Approximate values from a learned model for possibly hypothetical materials:

amorphous La58As42 oxynitride with 36% N | ML-DFT-r2SCAN (remark: a learned potential made the glass) | formation energy: -2.29 eV/atom
non-crystalline As₂₆Ag₆Se₄₉S₁₉ | ML-r2SCAN+D3 (remark: a learned potential made the glass) | formation energy: -0.03 eV/atom
non-crystalline Ge₁₆Nb₁₈Si₁₈Te₃₉Se₉ | ML-r2SCAN+D3 (remark: a learned potential made the glass) | formation energy: -0.32 eV/atom
non-crystalline As₂₆Ge₆₀S₁₄ | ML-r2SCAN+D3 (remark: a learned potential made the glass) | formation energy: -0.03 eV/atom
non-crystalline Si₀.₄₆Y₀.₄₄Ta₀.₁O₁.₂₂N₀.₄₀₇ | ML-DFT-r2SCAN (remark: a learned potential made the glass) | formation energy: -2.82 eV/atom
non-crystalline Si₀.₈₂Sc₀.₁₈O₁.₀₉₈N₀.₅₄₁ | ML-DFT-r2SCAN (remark: a learned potential made the glass) | formation energy: -2.34 eV/atom
non-crystalline Te₇Si₄S₈₉ | ML-r2SCAN+D3 (remark: a learned potential made the glass) | formation energy: -0.02 eV/atom
non-crystalline 74.2SiO₂-14.5La₂O₃-11.3Y₂O₃ (mol%) | ML-DFT-r2SCAN (remark: a learned potential made the glass) | formation energy: -3.28 eV/atom